These calculated values have been blurred a little, so none is exact

- cubic cadmium telluride, nearest-neighbor Ag$_{\mathrm{Cd}}$–H$_{\mathrm{i}}$ pair: approximate HSE06 pairing energy (positive = bound) for Fermi level at the conduction band minimum 0.29 eV
- monoclinic gallium oxide, nearest-neighbor Vac$_{\mathrm{O}}$–H$_{\mathrm{i}}$ pair: approximate HSE06 (remark: the atom fills the vacancy) pairing energy (positive = bound) for neutral pair from neutral constituents 0.75 eV
- 4H-silicon carbide, diffusion of the Se$_{\mathrm{Si}}$-Vac$_{\mathrm{Si}}$ complex, 1+ charge state, unpaired electrons: 1: approximate r²SCAN migration barrier in the (0 0 1) plane 5.9 eV
- bixbyite In2O3 in Ia-3, Be on In's site: approximate HSE06 charge-state transition level (0/−1) referenced to the VBM 0.77 eV
- rhombohedral lanthanum aluminate, nearest-neighbor Si$_{\mathrm{Al}}$–Vac$_{\mathrm{Al}}$ pair: approximate HSE06 (remark: the host may rearrange around Si_Al–v_Al(+1)) charge-state transition level (+1/−2) referenced to the VBM 0.96 eV
- anatase (titanium dioxide), nearest-neighbor F$_{\mathrm{O}}$–Vac$_{\mathrm{O}}$ pair: approximate HSE06 pairing energy (positive = bound) for Fermi level at the host's own trapped hole's level -0.39 eV
- zinc blende gallium phosphide in F-43m, #216, nearest-neighbor Zn$_{\mathrm{Ga}}$–Vac$_{\mathrm{Ga}}$ pair: approximate HSE06 (remark: the host may rearrange around Zn_Ga–v_Ga(-2); Zn_Ga–v_Ga can rearrange into a lower defect; v_Ga can rearrange into a lower defect) pairing energy (positive = bound) for (Zn$_{\mathrm{Ga}}$–Vac$_{\mathrm{Ga}}$)$^{-2}$ formed from Zn$_{\mathrm{Ga}}^{-1}$ + Vac$_{\mathrm{Ga}}^{-1}$ -0.03 eV
- monoclinic zirconia, nearest-neighbor Ga$_{\mathrm{Zr}}$–F$_{\mathrm{i}}$ pair: approximate HSE06 (remark: the host may rearrange around F_i(0); F_i can rearrange into a lower defect) pairing energy (positive = bound) for neutral pair from neutral constituents 1.96 eV
- α-quartz GeO2 in P3121, Hf on Ge's site: approximate HSE06 charge-state transition level (+1/0) referenced to the VBM -0.02 eV
- quartz (silica) in P3$_{2}$21, #154, nearest-neighbor Mg$_{\mathrm{Si}}$–S$_{\mathrm{O}}$ pair: approximate HSE06 pairing energy (positive = bound) for (Mg$_{\mathrm{Si}}$–S$_{\mathrm{O}}$)$^{-1}$ formed from Mg$_{\mathrm{Si}}^{-1}$ + S$_{\mathrm{O}}^{0}$ 2.16 eV
- zinc blende Si$_{0.5}$Ge$_{0.5}$, nearest-neighbor B$_{\mathrm{Si}}$–Vac$_{\mathrm{Ge}}$ pair, an ordered alloy: approximate HSE06 (remark: B_Si–v_Ge(-1) can rearrange into a lower defect; B_Si–v_Ge(-2) can rearrange into a lower defect) charge-state transition level (−1/−2) referenced to the VBM 0.23 eV
- wurtzite gallium nitride in P6$_{3}$mc, #186, nearest-neighbor C$_{\mathrm{Ga}}$–Li$_{\mathrm{Ga}}$ pair: approximate HSE06 (remark: the host may rearrange around C_Ga–Li_Ga(+2)) charge-state transition level (+2/+1) referenced to the VBM 0.21 eV
- zinc-blende InP in F-43m, Se on P's site next to Se on P's site: approximate HSE06 pairing energy (positive = bound) for (Se$_{\mathrm{P}}$–Se$_{\mathrm{P}}$)$^{+2}$ formed from Se$_{\mathrm{P}}^{+1}$ + Se$_{\mathrm{P}}^{+1}$ -0.09 eV
- wurtzite aluminum nitride in P6$_{3}$mc, #186, nearest-neighbor Ga$_{\mathrm{Al}}$–Sc$_{\mathrm{Al}}$ pair: approximate HSE06 pairing energy (positive = bound) for neutral pair from neutral constituents -0.16 eV
- monoclinic hafnium oxide in P2$_{1}$/c, #14, nearest-neighbor Si$_{\mathrm{Hf}}$–Sr$_{\mathrm{Hf}}$ pair: approximate HSE06 (remark: the host may rearrange around Si_Hf–Sr_Hf(0); the host may rearrange around Sr_Hf(0)) pairing energy (positive = bound) for (Si$_{\mathrm{Hf}}$–Sr$_{\mathrm{Hf}}$)$^{0}$ formed from Si$_{\mathrm{Hf}}^{0}$ + Sr$_{\mathrm{Hf}}^{0}$ 1.69 eV
- zinc blende boron arsenide, Si$_{\mathrm{i}}$ diffusion, neutral charge state: approximate r²SCAN migration barrier in all three dimensions 1.46 eV
- hafnon (hafnium silicate), nearest-neighbor P$_{\mathrm{Si}}$–Vac$_{\mathrm{Si}}$ pair: approximate HSE06 (remark: P_Si–v_Si can rearrange into a lower defect; v_Si can rearrange into a lower defect) pairing energy (positive = bound) for (P$_{\mathrm{Si}}$–Vac$_{\mathrm{Si}}$)$^{0}$ formed from P$_{\mathrm{Si}}^{+1}$ + Vac$_{\mathrm{Si}}^{-1}$ 0.47 eV
- c-boron nitride, nearest-neighbor C$_{\mathrm{B}}$–H$_{\mathrm{i}}$ pair: approximate HSE06 pairing energy (positive = bound) for neutral pair from neutral constituents 3.9 eV
- α-alumina in R-3c, #167, nearest-neighbor Hf$_{\mathrm{Al}}$–N$_{\mathrm{O}}$ pair: approximate HSE06 charge-state transition level (+1/0) under the CBM 6.04 eV
- ordered Hf$_{0.5}$Zr$_{0.5}$O$_{2}$ in Pc, #7, nearest-neighbor La$_{\mathrm{Hf}}$–Sr$_{\mathrm{Hf}}$ pair, an ordered alloy: approximate HSE06 (remark: the host may rearrange around La_Hf–Sr_Hf(+2); the host may rearrange around La_Hf(+1); the host may rearrange around Sr_Hf(+1)) pairing energy (positive = bound) for (La$_{\mathrm{Hf}}$–Sr$_{\mathrm{Hf}}$)$^{+2}$ formed from La$_{\mathrm{Hf}}^{+1}$ + Sr$_{\mathrm{Hf}}^{+1}$ 0.15 eV
- diamond cubic silicon, nearest-neighbor S$_{\mathrm{Si}}$–Se$_{\mathrm{Si}}$ pair: approximate HSE06 pairing energy (positive = bound) for (S$_{\mathrm{Si}}$–Se$_{\mathrm{Si}}$)$^{+2}$ formed from S$_{\mathrm{Si}}^{+1}$ + Se$_{\mathrm{Si}}^{+1}$ 1.81 eV
- periclase (magnesium oxide), nearest-neighbor F$_{\mathrm{O}}$–Sc$_{\mathrm{Mg}}$ pair: approximate HSE06 pairing energy (positive = bound) for Fermi level at the conduction band minimum -0.23 eV
- AlAs in F-43m, S migration by the interstitial mechanism, zinc-blende, charge 0: approximate HSE06 migration barrier in all three dimensions 0.43 eV
- ZrSiO$_{4}$ (zirconium silicate) in I4$_{1}$/amd, #141, nearest-neighbor Vac$_{\mathrm{O}}$–Vac$_{\mathrm{O}}$ pair: approximate HSE06 pairing energy (positive = bound) for (Vac$_{\mathrm{O}}$–Vac$_{\mathrm{O}}$)$^{0}$ formed from Vac$_{\mathrm{O}}^{0}$ + Vac$_{\mathrm{O}}^{0}$ 0.32 eV